Estimates for ideal, clean interfaces

Within ML-predicted r2SCAN+rVV10, the MgAl<sub>2</sub>Se<sub>4</sub> (0001)/SbI<sub>3</sub> (0001) interface is found to have a work of separation per unit area of 0.2 J m-2.